| compound | method | remark | hole barrier from the first layer into the second [eV] |
|---|---|---|---|
| junction between Ga₀.₆₈₇₅In₀.₃₁₂₅P and GaSb₀.₄₃₇₅P₀.₅₆₂₅ grown on Al₀.₁₈₇₅Ga₀.₈₁₂₅P(110) | ML-HSE06+SOC | this method failed a lab check | -0.90 |
| junction between Ga₀.₀₆₂₅In₀.₉₃₇₅P and Ga₀.₅In₀.₅As grown on InP(001) | ML-HSE06+SOC | this method failed a lab check | -0.43 |